Estimates, from a fitted model

# ML-estimated enthalpy of formation ΔH_f [eV/atom]; ML-estimated Debye characteristic temperature [K]; ML-estimated thermal conductivity λ [W/(m K)]; ML-estimated volume per atom [Å³]; ML-estimated Young's modulus E [GPa]
TlFeS = -0.33, 180, 1.71, 21, 51
La3 Ta2 = 0.06, 150, 4.17, 29, 52
Br6 Cs2 Ge1 = -1.38, 120, 0.53, 34, 15
Ag1 S4 Sb1 Tl4 = -0.31, 120, 0.327, 26, 23
Br3 Cd2 Cs1 I2 = -1.18, 110, 0.356, 37, 17
Si66 Yb1 = -0.04, 560, 36.8, 20, 130
Cl6 Na1 Nd1 Rb2 = -2.43, 190, 0.81, 31, 26
Cu2 Pd3 = -0.10, 300, 92, 13.6, 140